Surrogate-model predictions

Formula & Method & Work of separation [J/m2] \\
\hline
CsCl-type LiTl(110) on a hexagonal PdTe(10$\bar{1}$0) substrate & surrogate r2SCAN+rVV10 & 1.21 \\
tetragonal ZnCN$_2$(110) on a trigonal Mg$_3$Nb$_6$O$_{11}$(0001) substrate & surrogate r2SCAN+rVV10 & 1.25 \\